Surrogate-model predictions

{"formula": "Im-3m Fe(100) on Pm-3n Mo3Ga(100)", "xc": "ML-predicted r²SCAN+rVV10", "work of separation [J/m²]": 4.25}
{"formula": "HfC (001) (rock salt type)–Cu (001) interface", "xc": "ML-predicted r²SCAN+rVV10", "remark": "this method has passed no lab check, and failed one on pairs that react", "work of separation [J/m²]": 2.49}
{"formula": "LaSb (100) deposited on Ca₄P₂O (110)", "xc": "ML-predicted r²SCAN+rVV10", "remark": "this method failed a lab check: work of separation", "work of separation [J/m²]": 0.51}
{"formula": "ε-GaSe (0001) deposited on TbVO₄ (110)", "xc": "ML-predicted r²SCAN+rVV10", "work of separation [J/m²]": 0.24}
{"formula": "ZrSi₂ (021) deposited on CoSn₂ (101)", "xc": "ML-predicted r²SCAN+rVV10", "work of separation [J/m²]": 1.73}
{"formula": "ScB₂ (112̄0) deposited on tetragonal MoO₂ (100)", "xc": "ML-predicted r²SCAN+rVV10", "work of separation [J/m²]": 2.71}
{"formula": "LaOCl (001) deposited on Sr₂ZnN₂ (001)", "xc": "ML-predicted r²SCAN+rVV10", "work of separation [J/m²]": 0.34}
{"formula": "Pd₄S (100) deposited on InGaO₃ (0001)", "xc": "ML-predicted r²SCAN+rVV10", "remark": "this method failed a lab check: work of separation", "work of separation [J/m²]": 1.5}
{"formula": "Rb₂PtC₂ (101̄0) deposited on BaSnF₆ (101̄0)", "xc": "ML-predicted r²SCAN+rVV10", "work of separation [J/m²]": 0.42}
{"formula": "Pm-3m CoAl(110) on Fm-3m RbF(100)", "xc": "ML-predicted r²SCAN+rVV10", "remark": "this method failed a lab check: work of separation", "work of separation [J/m²]": 0.42}
{"formula": "NbGe₂ (101̄0) deposited on hexagonal Co (101̄0)", "xc": "ML-predicted r²SCAN+rVV10", "work of separation [J/m²]": 3.33}
{"formula": "CeO₂ (111) deposited on Sr₃SiO (100)", "xc": "ML-predicted r²SCAN+rVV10", "work of separation [J/m²]": 1.29}
{"formula": "hexagonal NbN (101̄2) deposited on Al (100)", "xc": "ML-predicted r²SCAN+rVV10", "work of separation [J/m²]": 3.35}
{"formula": "PdHg (101) deposited on NbGe₂ (101̄0)", "xc": "ML-predicted r²SCAN+rVV10", "work of separation [J/m²]": 2.26}
{"formula": "Nb₅B₆ (010) deposited on monoclinic HfO₂ (111̄)", "xc": "ML-predicted r²SCAN+rVV10", "remark": "this method failed a lab check: work of separation", "work of separation [J/m²]": 2.35}
{"formula": "Ca (110) deposited on Ca₃SnO (110)", "xc": "ML-predicted r²SCAN+rVV10", "remark": "this method failed a lab check: work of separation", "work of separation [J/m²]": 1.08}